Estimates from a network trained on simulations for known or invented materials (not first-principles results).

ML-DFT-LDA predicts that a neutral V<sub>Tb</sub> center in La<sub>2</sub>TbGa<sub>2</sub>As<sub>4</sub> (C2/m) (in the terbium-rich limit) has a formation energy of 4.7 eV. ML-r2SCAN meta-GGA gives a neutral V<sub>Mg</sub> center in ScMgIn (P6<sub>3</sub>mc) (in the magnesium-rich limit) a formation energy of 1.2 eV. ML-r2SCAN meta-GGA predicts that a neutral V<sub>N</sub> center in Al<sub>2</sub>CmN<sub>3</sub> (Cmc2<sub>1</sub>) (in the nitrogen-rich limit) has a formation energy of 4.4 eV. ML-r2SCAN meta-GGA gives a neutral V<sub>Zn</sub> center in ZnBe<sub>3</sub>MoN<sub>4</sub> (R3m) (in the zinc-rich limit) a formation energy of 0.2 eV. ML-r2SCAN meta-GGA predicts that a neutral V<sub>K</sub> center in K<sub>3</sub>Zr<sub>8</sub>O<sub>8</sub>N<sub>4</sub> (P-3m1) (in the potassium-rich limit) has a formation energy of 0.7 eV. ML-r2SCAN meta-GGA gives a neutral O vacancy in Bi16Sc15MoO48 (R3) (O-rich) a formation energy of 4.2 eV. ML-r2SCAN meta-GGA predicts that a neutral v<sub>Ga</sub> center in LiCoV<sub>4</sub>Ga<sub>8</sub> (R-3m) (in the gallium-rich limit) has a formation energy of 1.4 eV. ML-r2SCAN meta-GGA predicts that a neutral N vacancy in C4H9CuNO3 (P21/c) (N-rich) has a formation energy of 2.3 eV. ML-r2SCAN meta-GGA gives a neutral V<sub>Ti</sub> center in Ti<sub>4</sub>PdB<sub>6</sub> (P-6m2) (in the titanium-rich limit) a formation energy of 3.9 eV. ML-r2SCAN meta-GGA predicts that a neutral V<sub>Sn</sub> center in SrAg<sub>6</sub>Sn<sub>6</sub> (Immm) (in the tin-rich limit) has a formation energy of 0.4 eV. ML-r2SCAN meta-GGA predicts that a neutral Mn vacancy in Sc8Mn7In7GaNi (Pnma) (Mn-rich) has a formation energy of 0.7 eV. ML-r2SCAN meta-GGA gives a neutral Si vacancy in CdTiSi2O7 (Cmcm) (Si-rich) a formation energy of 13.1 eV. ML-r2SCAN meta-GGA predicts that a neutral C vacancy in Y2GeO4(CO3) (P-1) (C-rich) has a formation energy of 7.5 eV. ML-r2SCAN meta-GGA predicts that a neutral V<sub>C</sub> center in Hf<sub>4</sub>Ti<sub>3</sub>Nb<sub>2</sub>C<sub>6</sub> (Pmn2<sub>1</sub>) (in the carbon-rich limit) has a formation energy of 2.5 eV. ML-r2SCAN meta-GGA predicts that a neutral V<sub>N</sub> center in Cd<sub>4</sub>Ti<sub>8</sub>N<sub>7</sub> (R-3m) (in the nitrogen-rich limit) has a formation energy of 3.4 eV. ML-r2SCAN meta-GGA gives a neutral V<sub>S</sub> center in Ta<sub>2</sub>CSeS (P2<sub>1</sub>2<sub>1</sub>2<sub>1</sub>) (in the sulfur-rich limit) a formation energy of 3.5 eV.